# Estimates from a network trained on simulations

## Pt3Re/amorphous HfO2
ML-r2SCAN results
remark: a learned potential made the glass; this method failed a lab check
effective workfunction Φ_eff: 4.8 eV

## Pt3La/amorphous ZrO2, with 7 O/nm² at the interface
ML-r2SCAN results
remark: a learned potential made the glass; this method failed a lab check
effective workfunction Φ_eff: 5.0 eV

## SnCo/amorphous HfO2
ML-r2SCAN results
remark: a learned potential made the glass; this method failed a lab check
effective workfunction Φ_eff: 4.3 eV

## In3Zr/amorphous ZrO2
ML-r2SCAN results
remark: a learned potential made the glass; this method failed a lab check
effective workfunction Φ_eff: 3.9 eV

## ZrMg/amorphous Al2O3
ML-r2SCAN results
remark: a learned potential made the glass; this method failed a lab check
effective workfunction Φ_eff: 3.4 eV

## W3Ti/amorphous Al2O3
ML-r2SCAN results
remark: a learned potential made the glass; this method failed a lab check
effective workfunction Φ_eff: 3.9 eV

## W3Pd on amorphous ZrO2
ML-r2SCAN results
remark: a learned potential made the glass; this method failed a lab check
effective workfunction Φ_eff: 4.2 eV

## crystalline TaZrC2/amorphous SiO2
ML-r2SCAN results
remark: a learned potential made the glass; this method failed a lab check
effective workfunction Φ_eff: 3.8 eV

## largely disordered HfPb/amorphous HfO2
ML-r2SCAN results
remark: a learned potential made the glass; this method failed a lab check
effective workfunction Φ_eff: 3.5 eV

## Ni3Os on amorphous ZrO2
ML-r2SCAN results
remark: a learned potential made the glass; this method failed a lab check
effective workfunction Φ_eff: 4.4 eV

## Ta3Ru/amorphous ZrO2, with 2 O/nm² at the interface
ML-r2SCAN results
remark: a learned potential made the glass; this method failed a lab check
effective workfunction Φ_eff: 3.9 eV

## Tc3Zr/amorphous ZrO2
ML-r2SCAN results
remark: a learned potential made the glass; this method failed a lab check
effective workfunction Φ_eff: 4.0 eV

## crystalline NbW/amorphous ZrO2
ML-r2SCAN results
remark: a learned potential made the glass; this method failed a lab check
effective workfunction Φ_eff: 3.8 eV

## Ga3Cu on amorphous Al2O3 with 2 O/nm² between them
ML-r2SCAN results
remark: a learned potential made the glass; this method failed a lab check
effective workfunction Φ_eff: 4.4 eV

## Nb3Au/amorphous HfO2, with 2 O/nm² at the interface
ML-r2SCAN results
remark: a learned potential made the glass; this method failed a lab check
effective workfunction Φ_eff: 4.0 eV

## PbTi/amorphous Al2O3
ML-r2SCAN results
remark: a learned potential made the glass; this method failed a lab check
effective workfunction Φ_eff: 4.1 eV

## crystalline MoV/amorphous ZrO2, with 7 O/nm² at the interface
ML-r2SCAN results
remark: a learned potential made the glass; this method failed a lab check
effective workfunction Φ_eff: 4.2 eV

## Fe/amorphous HfO2, with 4.5 O/nm² at the interface
ML-r2SCAN results
remark: a learned potential made the glass; this method failed a lab check
effective workfunction Φ_eff: 4.7 eV

## largely disordered Sr3Pd on amorphous ZrO2 with 4.5 O/nm² between them
ML-r2SCAN results
remark: a learned potential made the glass; this method failed a lab check
effective workfunction Φ_eff: 3.5 eV

## W3Bi on amorphous HfO2 with 7 O/nm² between them
ML-r2SCAN results
remark: a learned potential made the glass; this method failed a lab check
effective workfunction Φ_eff: 4.6 eV

## crystalline ZnN on amorphous ZrO2
ML-r2SCAN results
remark: a learned potential made the glass; this method failed a lab check
effective workfunction Φ_eff: 4.1 eV

## Mo3Ta/amorphous HfO2
ML-r2SCAN results
remark: a learned potential made the glass; this method failed a lab check
effective workfunction Φ_eff: 3.8 eV

## AgTa/amorphous Al2O3
ML-r2SCAN results
remark: a learned potential made the glass; this method failed a lab check
effective workfunction Φ_eff: 3.9 eV

## BeGa/amorphous HfO2
ML-r2SCAN results
remark: a learned potential made the glass; this method failed a lab check
effective workfunction Φ_eff: 3.6 eV

## AuNi/amorphous ZrO2
ML-r2SCAN results
remark: a learned potential made the glass; this method failed a lab check
effective workfunction Φ_eff: 4.6 eV

## crystalline W3Ir/amorphous HfSiO4, with 7 O/nm² at the interface
ML-r2SCAN results
remark: a learned potential made the glass; this method failed a lab check
effective workfunction Φ_eff: 5.2 eV

## Ag3Ir/amorphous HfSiO4
ML-r2SCAN results
remark: a learned potential made the glass; this method failed a lab check
effective workfunction Φ_eff: 4.3 eV

## crystalline SrWN2/amorphous ZrO2, with 2 O/nm² at the interface
ML-r2SCAN results
remark: a learned potential made the glass; this method failed a lab check
effective workfunction Φ_eff: 3.7 eV

## Au3Tl/amorphous SiO2
ML-r2SCAN results
remark: a learned potential made the glass; this method failed a lab check
effective workfunction Φ_eff: 4.0 eV

## Co3Tl/amorphous HfSiO4
ML-r2SCAN results
remark: a learned potential made the glass; this method failed a lab check
effective workfunction Φ_eff: 4.3 eV

## Bi3Tc/amorphous HfO2
ML-r2SCAN results
remark: a learned potential made the glass; this method failed a lab check
effective workfunction Φ_eff: 4.3 eV

## FeV/amorphous SiO2
ML-r2SCAN results
remark: a learned potential made the glass; this method failed a lab check
effective workfunction Φ_eff: 4.0 eV